# Values estimated by a neural network (not calculations)

1. MgNaCsH4 [#176]: ML-r²SCAN clamped-ion dielectric permittivity ε(∞) 2.99
2. Pd4Sr7O15 [#198]: ML-r²SCAN+U and HSE06 clamped-ion dielectric permittivity ε(∞) 4.72
3. FeCaTeO5 [#2]: ML-PBEsol+U clamped-ion dielectric permittivity ε(∞) 4.26
4. K4Mg2Sc3Si2Se13 [Cc]: ML-HSE06 clamped-ion dielectric permittivity ε(∞) 5.10
5. Al5O7 [#8]: ML-PBEsol+U clamped-ion dielectric permittivity ε(∞) 3.32
6. Li8Ga2Si3Hg3Se16 [I-4]: ML-r²SCAN r2SCAN electronic dielectric constant 5.64
7. CaGa2HgTe5 [C2/c]: ML-r²SCAN clamped-ion dielectric permittivity ε(∞) 9.4
8. HgLi2SiTe3S [#31]: ML-r²SCAN r2SCAN electronic dielectric constant 6.73